A fitted model's guesses for possibly hypothetical materials (not calculations).

According to ML-r2SCAN meta-GGA, Tb3Ni7B2 (P63/mmc) has a plasma frequency of 2.62 eV.